Surrogate-model predictions

crystal & method & remark & work of separation [J/m²] \\
\hline
P63/mmc Co(0001)/I41/amd MoB(001) & ML-predicted r2SCAN+rVV10 & - & 5.38 \\
I4/mcm Nb5Si3(110)/Fm-3m Pb(100) & ML-predicted r2SCAN+rVV10 & - & 2.37 \\
P63/mmc Ti(0001) on P4/mmm FeNi(101) & ML-predicted r2SCAN+rVV10 & - & 4.84 \\
Pm-3m TiTc(100)/P21/m HfSe3(10-1) & ML-predicted r2SCAN+rVV10 & this method failed a lab check: work of separation & 3.04 \\
Pnma MoGe2(101)/Pmc21 AlInN2(010) [wurtzite (10-10)] & ML-predicted r2SCAN+rVV10 & this method failed a lab check: work of separation & 2.81 \\
P4/mmm NbRu(101)/Pnma CaSnO3(010) & ML-predicted r2SCAN+rVV10 & this method failed a lab check: work of separation & 3.35 \\
P63/m Nb3S4(10-10)/P-4m2 InGaP2(100) [zincblende (110)] & ML-predicted r2SCAN+rVV10 & this method failed a lab check: work of separation & 1.23 \\
Fm-3m NiSi2(111)/P2/c LuTaO4(010) & ML-predicted r2SCAN+rVV10 & this method failed a lab check: work of separation & 0.65 \\
Fd-3m NdMg2(100) on R-3m RbSmS2(10-14) & ML-predicted r2SCAN+rVV10 & this method failed a lab check: work of separation & 1.17 \\
Im-3m Ta(111)/Fm-3m CaO(100) & ML-predicted r2SCAN+rVV10 & this method failed a lab check: work of separation & 1.47 \\
Pm-3m ScAl3(110)/Cmcm SrSn(010) & ML-predicted r2SCAN+rVV10 & - & 1.03 \\
Pnnm Pd2B(010) on Pnma YScO3(001) & ML-predicted r2SCAN+rVV10 & this method failed a lab check: work of separation & 1.5 \\
P4/mmm MnGa(001) on F-43m ScPtSb(100) & ML-predicted r2SCAN+rVV10 & this method failed a lab check: work of separation & 2.5 \\
Fm-3m ErAs(100)/P63/mmc Ti(10-10) & ML-predicted r2SCAN+rVV10 & - & 2.5 \\
Pmmn RuB2(100) on R-3m Sb(01-15) & ML-predicted r2SCAN+rVV10 & - & 1.55 \\
Ir(001)/baddeleyite-type HfO2(111) stack & ML-predicted r2SCAN+rVV10 & this method failed a lab check: a work of adhesion's change between two substrates & 1.55 \\